Surrogate-model predictions

tetragonal titanium aluminide (110)/rhombohedral LaCuO2(01-12); estimated r2SCAN+rVV10 (remark: this method failed a lab check: work of separation); W_sep 1.75 J/m²
Sr-terminated orthorhombic perovskite-type strontium hafnate (101) covered by iridium(001); estimated r2SCAN+rVV10 (remark: this method failed a lab check: a work of adhesion's change between two substrates); W_sep 1.36 J/m²
MAX-phase V2GaC(0001)/hexagonal copper(II) sulfide (0001); estimated r2SCAN+rVV10; W_sep 4.85 J/m²
Fm-3m Pt(110) on Pnma ZrGe(001); estimated r2SCAN+rVV10; W_sep 4.21 J/m²
P63/mmc Ru(10-11) on Fm-3m Cu(110); estimated r2SCAN+rVV10; W_sep 3.97 J/m²
tetragonal V8N(100)/cubic tin telluride (100); estimated r2SCAN+rVV10 (remark: this method failed a lab check: work of separation); W_sep 2.78 J/m²
tetragonal Sr4As2O(001)/rhombohedral barium hexafluorostannate (11-20); estimated r2SCAN+rVV10; W_sep 0.53 J/m²
orthorhombic palladium monogermanide (101)/orthorhombic YGe(001); estimated r2SCAN+rVV10; W_sep 1.94 J/m²
hexagonal Hf3Al3C5(0001)/tetragonal tin(101); estimated r2SCAN+rVV10; W_sep 2.15 J/m²
tetragonal rubidium azide (101)/orthorhombic calcium scandate (001); estimated r2SCAN+rVV10; W_sep 0.83 J/m²
tetragonal zirconium trialuminide (001)/β′-TaRu(101); estimated r2SCAN+rVV10; W_sep 3.83 J/m²
tetragonal Nb4N5(001)/orthorhombic titanium monosilicide (210); estimated r2SCAN+rVV10; W_sep 1.99 J/m²
hexagonal yttrium diboride (10-10)/hexagonal praseodymium bromide (10-11); estimated r2SCAN+rVV10 (remark: this method failed a lab check: work of separation); W_sep 1.2 J/m²
B2 TiRe(111)/trigonal GST(0001); estimated r2SCAN+rVV10 (remark: this method failed a lab check: work of separation); W_sep 2.71 J/m²
Pb(001) on Ca-ended CaSnO3(010) (orthorhombic perovskite structure); estimated r2SCAN+rVV10 (remark: this method failed a lab check: a work of adhesion's change between two substrates); W_sep 0.45 J/m²
Pnma Fe3C(010) on P6322 Ni3N(0001); estimated r2SCAN+rVV10; W_sep 4.7 J/m²
CrB-type yttrium monosilicide (111) covered by tungsten(110); estimated r2SCAN+rVV10 (remark: this method has passed no lab check, and failed one on pairs that react); W_sep 3.31 J/m²
wolframite-type magnesium tungstate (010) covered by barium(110); estimated r2SCAN+rVV10 (remark: this method failed a lab check: a work of adhesion's change between two substrates); W_sep 1.07 J/m²
MAX-phase Ti2GaN(0001)/NaTl-type LiGa(111); estimated r2SCAN+rVV10; W_sep 2.47 J/m²
orthorhombic germanium selenide (100)/half-Heusler ThNiSn(110); estimated r2SCAN+rVV10; W_sep 1.26 J/m²
I4/mmm MoSi2(101) on R-3m Ba2PCl(0001); estimated r2SCAN+rVV10 (remark: this method failed a lab check: work of separation); W_sep 0.6 J/m²
Pnma BaCu2S2(001) on F-43m LuNiSb(110); estimated r2SCAN+rVV10; W_sep 1.96 J/m²
AlB2-type yttrium disilicide (10-11)/orthorhombic Pd3Te2(021); estimated r2SCAN+rVV10; W_sep 2.02 J/m²
silica(110) (rutile type) covered by Pt3Sn(111); estimated r2SCAN+rVV10 (remark: this method failed a lab check: a work of adhesion's change between two substrates); W_sep 0.63 J/m²
cubic YMg(110)/oP10-CrB4(101); estimated r2SCAN+rVV10; W_sep 2.98 J/m²
Fm-3m LaSe(100) on I4/mcm Hf2Si(001); estimated r2SCAN+rVV10; W_sep 1.78 J/m²
orthorhombic Pt3Ge2(101)/orthorhombic hafnium monosilicide (001); estimated r2SCAN+rVV10; W_sep 3.11 J/m²
Fm-3m Au(111) on Pm-3m LiTl(111); estimated r2SCAN+rVV10; W_sep 1.74 J/m²
P-3m1 NiTe2(0001) on I-42d AgInTe2(001); estimated r2SCAN+rVV10 (remark: this method failed a lab check: work of separation); W_sep 0.25 J/m²
P63/mmc Zr(0001) on R-3m Ba3V2O8(0001); estimated r2SCAN+rVV10 (remark: this method failed a lab check: work of separation); W_sep 1.31 J/m²
cubic Laves phase HfMo2(100)/tetragonal TiGa3(001); estimated r2SCAN+rVV10; W_sep 4.21 J/m²
cubic zirconium dodecaboride (100)/titanium dioxide (112) (I41/amd); estimated r2SCAN+rVV10 (remark: this method failed a lab check: work of separation); W_sep 1.74 J/m²